Machine-learning estimates, not calculations

When diffusion of Au-site Sn via Au vacancies in Au (Fm-3m) (fcc) is calculated with ML-predicted DFT (r2SCAN), the migration barrier is 0.53 eV.

We ran ML-hybrid DFT (HSE06) on Fe on Ga's site next to Y on Ga's site in zinc-blende GaAs (F-43m) and found that its pairing energy (Fe_{Ga}⁻¹ + Y_{Ga}⁰ ⇌ (Fe_{Ga}-Y_{Ga})⁻¹, positive = bound) is 0.08 eV.

When substitutional C on the O site next to substitutional La on the Ga site in beta-Ga₂O₃ is calculated with ML-predicted hybrid DFT (HSE06) (remark: shallow levels aren't counted), the transition level ε(−1/−2) measured from the VBM is 3.95 eV.

We ran ML-estimated hybrid DFT (HSE06) on substitutional Cu on the Ge site next to substitutional Ga on the O site in rutile GeO₂ (P4₂/mnm) and found that its pairing energy (EF at the VBM, positive = bound) is 3.43 eV.